{"formula": "Mg2Ga2O5", "sg": "Pmma", "xc": "ML-r2SCAN", "electron band mass [m_e]": 0.34}
{"formula": "CaZrO₃/BiScO₃ heterojunction, coherently strained to (001)-oriented KTaO₃", "xc": "an ML model of a dielectric-dependent hybrid + SOC", "remark": "this method failed a lab check", "barrier height for electrons going from CaZrO₃ to BiScO₃ [eV]": -1.30}
{"formula": "ZrFe4Ta3S8", "sg": "C2221", "xc": "ML-r²SCAN+rVV10", "ΔE_f [eV/atom]": -0.95}
{"formula": "Al0.125Ga0.875As0.5Sb0.5/GaAs0.3125Sb0.6875 on AlSb(001)", "xc": "ML-HSE06 + SOC", "remark": "this method failed a lab check", "barrier height for electrons going from Al₀.₁₂₅Ga₀.₈₇₅As₀.₅Sb₀.₅ to GaAs₀.₃₁₂₅Sb₀.₆₈₇₅ [eV]": -0.01}
{"formula": "Ca12Nb6Co2O29", "sg": "P-3m1", "case": "at 300 K", "xc": "ML-r²SCAN+U", "lattice thermal conductivity κ_l in the absence of isotopic disorder [W m⁻¹ K⁻¹]": 2.84}
{"formula": "tetragonal Y₂GeTeO₈", "sg": "I4̄", "xc": "ML-r2SCAN", "remark": "without LO-TO splitting", "top zone-centre optical mode [cm⁻¹]": 770}
{"formula": "cubic W₂Co₂₁Cu₆", "sg": "Fm3̄m", "xc": "ML-r2SCAN", "orientation-averaged linear expansion coefficient α(300 K) [ppm/K]": 11.6}
{"formula": "amorphous silicon aluminum zirconium strontium oxynitride (Al/(Si+Al+Zr+Sr) = 0.23, Zr/(Si+Al+Zr+Sr) = 0.23, Sr/(Si+Al+Zr+Sr) = 0.12, N/(N+O) = 0.57)", "xc": "ML-r²SCAN+rVV10", "remark": "a learned potential made the glass", "density ρ [g/cc]": 3.85}
{"formula": "trigonal Ta₂C (011̄1) on a rhombohedral CaCN₂ (011̄2) substrate", "xc": "ML-r²SCAN+rVV10 with HSE06 band edges", "remark": "this method failed a lab check", "n-type barrier height [eV]": 2.15}
{"formula": "MoSi₂N₄ monolayer/Td-MoTe₂", "xc": "ML-r²SCAN+rVV10", "work of separation without relaxation [J/m²]": 0.27}
{"formula": "cubic Cs₂AgSbCl₆", "sg": "Fm3̄m", "xc": "ML-r²SCAN+rVV10", "hole effective mass m_h* [m_e]": 0.42}
{"formula": "orthorhombic ordered Sn₀.₅Ge₀.₅O₂", "sg": "Cmmm", "case": "Ni at the Sn position, growth conditions most conducive to defect formation", "xc": "ML-r²SCAN with HSE06 band edges", "remark": "further charges may be stable", "midgap formation energy [eV]": 1.86}
{"formula": "rhombohedral GaSc₃Te₆", "sg": "R3̄", "xc": "ML-HSE06", "estimated E_g [eV]": 0.27}
{"formula": "amorphous Co52Fe23Ni18Si7", "xc": "ML-r2SCAN", "remark": "a learned potential made the glass", "formation energy [eV/atom]": 0.01}
{"formula": "cubic FeCo (110) on a triclinic HfZrO₄ (001) [baddeleyite (001)] substrate", "xc": "ML-r²SCAN+rVV10 with HSE06 band edges", "remark": "this method failed a lab check", "n-type barrier height [eV]": 1.49}
{"formula": "Mo₂S₃/4H-SiC (0001̄) interface", "xc": "ML-r2SCAN", "interfacial energy [J/m²]": 1.71}
{"formula": "tetragonal MoFe₅Al₄", "sg": "P4/mmm", "xc": "ML-r2SCAN", "K_0 [GPa]": 135}
{"formula": "CaAlB4", "sg": "Pbam", "xc": "ML-r2SCAN", "ΔE_f [eV/atom]": -0.34}
{"formula": "bilayer V2PtS6", "xc": "ML-r²SCAN+rVV10", "remark": "this method failed a lab check", "work of separation W_sep [J/m²]": 0.363}
{"formula": "crystalline HfTaC2 on amorphous ZrO2", "xc": "ML-r2SCAN", "remark": "a learned potential made the glass", "ideal work of separation with unrelaxed surfaces [J/m²]": 2.17}
{"formula": "orthorhombic KNa₂BO₃", "sg": "Pmmn", "case": "N at the O position", "xc": "ML-r²SCAN with HSE06 band edges", "remark": "further charges may be stable", "trap level E_t − E_v (+1/0) [eV]": 0.01}
{"formula": "triclinic Ca₂VO₃", "sg": "P1̄", "xc": "ML-r2SCAN", "average lattice thermal conductivity κ_L at 300 K without isotope scattering (Boltzmann transport equation, r2SCAN) [W m⁻¹ K⁻¹]": 13.9}
{"formula": "monoclinic YTi₂TaO₈", "sg": "C2/m", "xc": "ML-HSE06", "estimated E_g [eV]": 4.02}
{"formula": "Ag8Au2Ge", "sg": "C2/m", "case": "(51-1) surface", "xc": "ML-r2SCAN", "work function Φ [eV]": 4.59}